Estimates for ideal, clean interfaces

Crystal  Functional  Remark  Result
P63/mmc Ru(10-10) on P4/mmm PdHg(110)  ML-estimated r2SCAN+rVV10  -  work of separation (WoS) 3 J m⁻²
Pm-3m TmIn3(111) on Pbcm PbO(100)  ML-estimated r2SCAN+rVV10  this method failed a lab check: work of separation  work of separation (WoS) 0.5 J m⁻²
Fm-3m NdSb(100) on I41/amd Mo2N(001)  ML-estimated r2SCAN+rVV10  -  work of separation (WoS) 1.8 J m⁻²
F-43m TiPtSn(100) on I4/mmm Sr2ZnN2(001)  ML-estimated r2SCAN+rVV10  -  work of separation (WoS) 1.2 J m⁻²
B2 thorium monotelluride (110)/C49 zirconium disilicide (021) junction  ML-estimated r2SCAN+rVV10  -  work of separation (WoS) 2 J m⁻²
orthorhombic AuSn4(010)/rhombohedral sodium lutetium sulfide (0001) junction  ML-estimated r2SCAN+rVV10  this method failed a lab check: work of separation  work of separation (WoS) 0.4 J m⁻²
Fm-3m Pd(100) on P63/mmc MoSe2(0001)  ML-estimated r2SCAN+rVV10  this method failed a lab check: work of separation  work of separation (WoS) 1.5 J m⁻²
hexagonal thallium indium disulfide (0001)/cubic boron arsenide (111)A junction  ML-estimated r2SCAN+rVV10  -  work of separation (WoS) 0.3 J m⁻²
body-centered cubic vanadium(100)/CrB-type tantalum monoboride (111) junction  ML-estimated r2SCAN+rVV10  -  work of separation (WoS) 5 J m⁻²
cubic SrPd2(100)/t-HfO2(001) junction  ML-estimated r2SCAN+rVV10  this method failed a lab check: work of separation  work of separation (WoS) 1.3 J m⁻²
face-centered cubic gold(100)/trigonal silver subfluoride (01-11) junction  ML-estimated r2SCAN+rVV10  -  work of separation (WoS) 1.8 J m⁻²
L12 TmIn3(110)/cubic zinc selenide (110) junction  ML-estimated r2SCAN+rVV10  this method failed a lab check: work of separation  work of separation (WoS) 1 J m⁻²
titanium disilicide (001) [Cmcm]/cubic Mo3Ge(100) junction  ML-estimated r2SCAN+rVV10  -  work of separation (WoS) 3.6 J m⁻²
hexagonal thallium indium disulfide (10-12)/tetragonal copper aluminum disulfide (110) junction  ML-estimated r2SCAN+rVV10  -  work of separation (WoS) 0.7 J m⁻²
cubic hafnium carbide (100)/rhombohedral nickel titanate (10-11) junction  ML-estimated r2SCAN+rVV10  this method failed a lab check: work of separation  work of separation (WoS) 1.5 J m⁻²
β-Ta2N(10-10)/tetragonal tribarium silicate (001) junction  ML-estimated r2SCAN+rVV10  this method failed a lab check: work of separation  work of separation (WoS) 1.7 J m⁻²
cubic zinc diselenide (110)/cubic copper(I) iodide (110) junction  ML-estimated r2SCAN+rVV10  -  work of separation (WoS) 0.5 J m⁻²
cubic ZrIr3(110)/cubic potassium hexafluorosilicate (110) junction  ML-estimated r2SCAN+rVV10  this method failed a lab check: work of separation  work of separation (WoS) 0.6 J m⁻²
MAX-phase Zr2InN(10-10)/cubic Mo3Ge(100) junction  ML-estimated r2SCAN+rVV10  -  work of separation (WoS) 2.5 J m⁻²
full-Heusler Co2MnGe(110)/tetragonal chromium dioxide (110) junction  ML-estimated r2SCAN+rVV10  -  work of separation (WoS) 2.2 J m⁻²
bcc cesium(110)/orthorhombic SrCaSi(100) junction  ML-estimated r2SCAN+rVV10  this method failed a lab check: work of separation  work of separation (WoS) 0.3 J m⁻²
cubic MgAg(100)/cubic magnesium silicide (110) junction  ML-estimated r2SCAN+rVV10  this method failed a lab check: work of separation  work of separation (WoS) 1.6 J m⁻²
hexagonal vanadium aluminum carbide (0001)/monoclinic bismuth diselenide (100) junction  ML-estimated r2SCAN+rVV10  this method failed a lab check: work of separation  work of separation (WoS) 3.5 J m⁻²
ruthenium aluminide (110)/MoSi-ended trimolybdenum silicide (001) interface  ML-estimated r2SCAN+rVV10  this method has passed no lab check, and failed one on pairs that react  interfacial cleavage energy 4.4 J m⁻²